{"compound": "Sc₂Co₅GaNb₂", "space_group": "P4/mbm", "system": "(111) slab", "method": "ML-r2SCAN", "work function φ [eV]": 3.74}
{"compound": "bilayer Mn(OH)2", "method": "ML-r2SCAN+rVV10", "remark": "this method failed a lab check", "work of separation [J/m2]": 0.568}
{"compound": "Li₁₀Lu₁₀O₁₉", "space_group": "P2", "method": "ML-GW (G0W0 from r2SCAN)", "predicted band gap E_g [eV]": 2.85}
{"compound": "amorphous B90Hf10 oxide", "method": "ML-r2SCAN+rVV10", "remark": "a learned potential made the glass", "mass density (ρ) [g cm⁻³]": 2.69}